Rough figures, taken from calculations and perturbed at random.

Density functional theory with approximate HSE06 puts the metastable (+/0) thermodynamic transition level above the valence band edge for a vacant arsenic site paired with a silicon-for-arsenic substitution in zinc-blende GaAs at about -0.17 eV.
We consider a magnesium-for-silicon substitution paired with a boron-for-silicon substitution in β-Si3N4, for which the approximate HSE06 binding energy (neutral pair from neutral constituents, positive means attraction) is 0.6 eV.
The short answer is that the approximate r²SCAN interfacial segregation energy (Si bulk reference) for an interfacial Al_Ge or Al_Si defect in the Si0.5Ge0.5/Si(001) heterostructure (0.84×10¹⁴ atoms/cm²) (remark: the alloy is an ordered stand-in) is about -0.2 eV.
For S for Ge in plane 3 (site 8, with 3 Ge and 1 Si as neighbours) at a contact of amorphous Ti0.50(Si,Ge)0.50 on Si0.5Ge0.5, wide sample 1, the approximate r2SCAN (VASP, relaxed) ΔΦBn is about -0.50 eV.
